Machine-learning estimates.

When Hf₂V₃Si₃Ru₄Rh₂ (No. 166) is calculated with ML-DFT (r2SCAN), the bare conduction-electron plasma energy E_p is 2.3 eV. When Ba2YAu4Zn3 (P-4m2) is calculated with ML-DFT (r2SCAN), the smallest principal plasma frequency is 2.5 eV. When Ca₂Sb₆Al₃ (No. 189) is calculated with ML-DFT (r2SCAN), the bare conduction-electron plasma energy E_p is 2.7 eV. When PdGeSe3 (C2/m) is calculated with ML-r2SCAN+rVV10 and r2SCAN, the stabilisation energy of the electron polaron is 5 meV. When Ba₈Zn₄CuSb₄Pd₃ (No. 162) is calculated with ML-r2SCAN+rVV10, the C12 is 32 GPa. We ran ML-r2SCAN+rVV10 on RuAs₂(101) (Pnnm) covered by SiC₂N₄(100) (Pn3̄m) and found that its minimum distance across the interface d_min is 1.9 Å. We ran ML-DFT (r2SCAN) on Ta₁₂Al₇Ge₇Pt₁₆Rh₁₆ (No. 225) and found that its interconnect figure of merit ρλ is 32 ×10⁻¹⁶ Ω m². When LaScPdPt (No. 216) is calculated with ML-DFT (r2SCAN), the N(E_F) is 0.65 per eV per atom.